{"formula": "W9N4", "sg": "R32", "xc": "ML-DFT-r2SCAN", "intraband plasma frequency [eV]": 2.98}
{"formula": "Y4Bi2S", "sg": "I-42d", "xc": "ML-r2SCAN+rVV10", "intraband plasma frequency [eV]": 1.52}
{"formula": "ZrNb2Mo11W10", "sg": "P4/nmm", "xc": "ML-DFT-r2SCAN", "intraband plasma frequency [eV]": 6.14}
{"formula": "monoclinic ZrRh4La3", "sg": "C2/m", "xc": "ML-DFT-r2SCAN", "intraband plasma frequency [eV]": 3.41}